Rough figures, taken from calculations and perturbed at random

approximate HSE06 predicts that a nearest-neighbor pair of N substituting for Si and substitutional As on the Si sublattice in diamond cubic Si (Fd-3m) has a binding energy (positive if they attract) (Fermi level at the conduction band's bottom) of 1.6 eV. approximate HSE06 gives La on Zr's site next to interstitial H in monoclinic ZrO2 (P21/c) a binding energy for E_F pinned at mid-gap of 0.55 eV.